ML estimates for known or invented materials

ML-r²SCAN+U run on Mn2ZnGe4O12 [C2] finished: elastic anisotropy (universal index) = 1.14
ML-r²SCAN+rVV10 run on Na2Si2S5 [C2/c] finished: elastic anisotropy (universal index) = 0.91